Machine-learning estimates, not calculations

{"compound": "beta-Ga2O3", "space_group": "No. 12", "system": "defect pair of oxygen-site nitrogen and a fluorine interstitial defect", "method": "ML-hybrid DFT (HSE06)", "remark": "shallow levels aren't counted", "(0/-) charge transition level above the VBM [eV]": 2.58}
{"compound": "zinc-blende ZnTe", "system": "defect pair of an iron interstitial defect and an oxygen interstitial defect", "method": "surrogate hybrid DFT (HSE06)", "E_bind for Fe_i^× + O_i^× ⇌ (Fe_i–O_i)^× (positive if bound) [eV]": 0.3}
{"compound": "hexagonal La2O3", "system": "defect pair of lanthanum-site indium and lanthanum-site potassium", "method": "ML-hybrid DFT (HSE06)", "E_bind for In_La^• + K_La^× ⇌ (In_La–K_La)^• (positive if bound) [eV]": 0.76}
{"compound": "ordered Hf0.5Zr0.5O2", "space_group": "No. 7", "system": "defect pair of oxygen on the hafnium site and hafnium-site scandium, compositionally ordered alloy", "method": "ML-predicted hybrid DFT (HSE06)", "E_bind for O_Hf′′′ + Sc_Hf′ ⇌ (O_Hf–Sc_Hf)′′′′ (positive if bound) [eV]": -0.01}
{"compound": "m-HfO2", "system": "defect pair of hafnium-site carbon and hafnium-site niobium", "method": "ML-predicted hybrid DFT (HSE06)", "remark": "shallow levels aren't counted", "(3+/2+) charge transition level above the VBM [eV]": 0.26}
{"compound": "h-BN", "space_group": "P63/mmc", "system": "Be on B's site next to Mn on B's site", "method": "estimated hybrid DFT (HSE06)", "remark": "shallow levels aren't counted", "(0/-) charge transition level above the VBM [eV]": 2.52}
{"compound": "c-Si", "system": "defect pair of substitutional palladium and a nitrogen interstitial defect", "method": "surrogate hybrid DFT (HSE06)", "remark": "shallow levels aren't counted", "(+/0) charge transition level above the VBM [eV]": 0.38}
{"compound": "CuAu-I ordered In0.5Ga0.5As", "space_group": "No. 115", "system": "defect pair of indium-site strontium and indium-site titanium, compositionally ordered alloy", "method": "ML-estimated hybrid DFT (HSE06)", "E_bind for Fermi energy at mid-gap (positive if bound) [eV]": 0.36}
{"compound": "2H-AlN", "system": "defect pair of aluminum-site hafnium and aluminum-site tin", "method": "ML-estimated hybrid DFT (HSE06)", "remark": "shallow levels aren't counted", "(-/2-) charge transition level below the CBM [eV]": 0.21}
{"compound": "Ir", "space_group": "Fm-3m", "system": "Sr migration by the vacancy mechanism, fcc, on Ir's site, paired with a vacancy of Ir", "method": "ML-predicted DFT (r2SCAN)", "migration barrier [eV]": 2.8}
{"compound": "bixbyite In2O3", "system": "defect pair of oxygen-site chlorine and oxygen-site phosphorus", "method": "ML-predicted hybrid DFT (HSE06)", "E_bind for Fermi energy at the conduction band edge (positive if bound) [eV]": 0.46}
{"compound": "low quartz (SiO2)", "system": "defect pair of silicon-site strontium and a sodium interstitial defect", "method": "ML-estimated hybrid DFT (HSE06)", "remark": "shallow levels aren't counted", "(0/-) charge transition level above the VBM [eV]": 2.37}
{"compound": "α-Al2O3", "space_group": "R-3c", "system": "Li on Al's site next to S on O's site", "method": "ML-predicted hybrid DFT (HSE06)", "E_bind for Li_Al^• + S_O^••• ⇌ (Li_Al–S_O)^•••• (positive if bound) [eV]": 5.44}
{"compound": "α-quartz GeO2", "system": "defect pair of germanium-site carbon and a nickel interstitial defect", "method": "ML-predicted hybrid DFT (HSE06)", "E_bind for neutral defects (positive if bound) [eV]": 0.72}
{"compound": "4H-SiC", "space_group": "P63mc", "system": "Mg on Si's site next to interstitial vanadium (V, which isn't a vacancy)", "method": "ML-estimated hybrid DFT (HSE06)", "remark": "shallow levels aren't counted", "(0/-) charge transition level above the VBM [eV]": 2.42}
{"compound": "cubic Y2O3", "space_group": "Ia-3", "system": "Ca on Y's site next to Cl on O's site", "method": "ML-predicted hybrid DFT (HSE06)", "remark": "shallow levels aren't counted", "(+/0) charge transition level above the VBM [eV]": 0.63}